Surrogate-model predictions

V<sub>Si</sub>-mediated Sn<sub>Si</sub> diffusion in carborundum (F-43m, cubic) (3C, doubly positive) was studied in surrogate DFT-r2SCAN, where its migration barrier equals 7.27 eV.